{"compound": "Pd42Zn6V7Ta7Sr5", "space_group": "I4/mmm", "method": "ML-PBEsol", "resistivity at 300 K [μΩ cm]": 50}